Machine-learning estimates, not calculations

| Formula | Functional | Interfacial work of separation [J m-2] |
|---|---|---|
| film of ScPt(110) [Pm-3m] on TiSi2(010) [Cmcm] | ML-r2SCAN+rVV10 | 2.87 |
| film of Co2FeAl(111) [Fm-3m] on ScNi2(100) [Fd-3m] | ML-r2SCAN+rVV10 | 4.18 |
| film of C(0001) [P63/mmc] on Y5Ge3(0001) [P63/mcm] | ML-r2SCAN+rVV10 | 1.02 |
| film of Nb2GaC(0001) [P63/mmc] on TaN(11-20) [P-62m] | ML-r2SCAN+rVV10 | 4.52 |